compound	space group	theory	estimated direct gap Eg^dir [eV]
Se2C2	I41/acd, No. 142	ML-DFT-HSE06	3.01
Ca3SeS2	P-3m1, No. 164	ML-DFT-HSE06	3.92